Cu₃TaSe₄ (110)/SiGe (110) heterostructure | ML-r2SCAN+rVV10 with HSE06 band edges | valence-band edge of the film above that of the substrate -1.0 eV